# Approximate values from a learned model (not simulated directly)

tetragonal CdBeSi2P4 in I-4 by ML-hybrid DFT (HSE06) => estimated band gap 1.99 eV
SrUO2N in I4/mcm by ML-DD-r2SCANH with spin-orbit coupling => estimated band gap 2.91 eV
trigonal V4Ce3Ba8O24 in P-3m1 by ML-hybrid DFT (HSE06) => estimated band gap 3.67 eV
orthorhombic Y2BaS4 in Pnma by ML-hybrid DFT (HSE06) => estimated band gap 2.69 eV
NaCaY(BO3)2 in P21/m by ML-hybrid DFT (HSE06) => estimated band gap 6.03 eV
tetragonal Al7Ga8BePbAg15Se32 in P-4 by ML-HSEsol => estimated band gap 1.41 eV
tetragonal Mn6SiPo4 in I4/mmm by ML-GW (G₀W₀@r2SCAN) => estimated band gap 1.01 eV
cubic antiperovskite Mg3SbN by ML-DD-RSH-CAM with spin-orbit coupling => estimated band gap 1.32 eV
cubic SiAs4Ca8 in F-43m by ML-hybrid DFT (HSE06) => estimated band gap 1.39 eV
Fr2NaInF6 in Fm-3m by ML-DD-r2SCANH with spin-orbit coupling => estimated band gap 10.65 eV
monoclinic EuNaGeS4 in P2_1 by ML-hybrid DFT (HSE06) => estimated band gap 1.14 eV
orthorhombic In2Zn2Te5 in Cmc2_1 by ML-hybrid DFT (HSE06) => estimated band gap 1.35 eV
hexagonal Pd5W2 in P-6m2 by ML-hybrid DFT (HSE06) => estimated band gap 0.00 eV
hexagonal terbium indate (TbInO3) in P6_3cm by ML-hybrid DFT (HSE06) (remark: 4f levels left out) => estimated band gap 3.55 eV
monoclinic PbMgBa2Te4 in Pc by ML-hybrid DFT (HSE06) => estimated band gap 2.13 eV
CsNdHgSe3 in Cmcm by ML-hybrid DFT (HSE06) (remark: 4f levels left out) => estimated band gap 2.25 eV
tetragonal CrLiSb4O8 in P-4b2 by ML-hybrid DFT (HSE06) => estimated band gap 3.22 eV
trigonal Co6Fe2Al5Si9 in P-3 by ML-hybrid DFT (HSE06) => estimated band gap 0.00 eV
Y5BPBr9 in P1 by ML-hybrid DFT (HSE06) => estimated band gap 0.75 eV
orthorhombic CuGa6KGeSe12 in Pnnm by ML-hybrid DFT (HSE06) => estimated band gap 1.82 eV
orthorhombic Al2MgSiO6 in Pnma by ML-hybrid DFT (HSE06) => estimated band gap 7.12 eV
monoclinic SnTiHf2O8 in P2 by ML-hybrid DFT (HSE06) => estimated band gap 4.78 eV
orthorhombic Pb4Bi6Sn9O32 in Cmmm by ML-hybrid DFT (HSE06) => estimated band gap 2.20 eV
monoclinic ZrZn14Ge5Mo4O34 in P2_1/c by ML-hybrid DFT (HSE06) => estimated band gap 1.89 eV
LuHPo in P-6m2 by ML-hybrid DFT (HSE06) => estimated band gap 1.85 eV
tetragonal Ag2Sb4O7 in I4_1cd by ML-hybrid DFT (HSE06) => estimated band gap 2.61 eV
tetragonal IrNiS6 in I4/mmm by ML-hybrid DFT (HSE06) => estimated band gap 0.00 eV
monoclinic Rb4As2S5 in Cm by ML-hybrid DFT (HSE06) => estimated band gap 3.05 eV
tetragonal MnHg7Tl24Br40 in I-4m2 by ML-HSEsol => estimated band gap 2.43 eV
monoclinic HgCaSrAsP in Cm by ML-hybrid DFT (HSE06) => estimated band gap 0.89 eV
RbKTeSe4 in Cm by ML-hybrid DFT (HSE06) => estimated band gap 1.45 eV
rhombohedral Ta3In5La2Sr6O24 in R-3m by ML-hybrid DFT (HSE06) => estimated band gap 4.82 eV